1. Sn in the Ti matrix (T = 700 K): ML-r²SCAN GB segregation free energy -0.23 eV
2. N in Al at 550 K: ML-r²SCAN GB segregation free energy -0.36 eV
3. I in the Ag matrix (T = 450 K): ML-r²SCAN GB segregation free energy -0.67 eV
4. I in the Rh matrix (T = 800 K): ML-r²SCAN GB segregation free energy -1.29 eV
5. oxygen in hexagonal close-packed cobalt at 600 K: ML-r²SCAN GB segregation free energy -0.89 eV
6. In in the Ag matrix (T = 900 K): ML-r²SCAN GB segregation free energy -0.11 eV
7. I in hcp Co at 900 K: ML-r²SCAN GB segregation free energy -1.13 eV
8. Nb in the Ni matrix (T = 800 K): ML-r²SCAN GB segregation free energy -0.60 eV
9. B in the Pd matrix (T = 550 K): ML-r²SCAN GB segregation free energy -0.35 eV
10. Te in Ru at 450 K: ML-r²SCAN GB segregation free energy -1.04 eV
11. Zn in the Ru matrix (T = 600 K): ML-r²SCAN GB segregation free energy -0.47 eV
12. Hg in the Cu matrix (T = 400 K): ML-r²SCAN GB segregation free energy -0.55 eV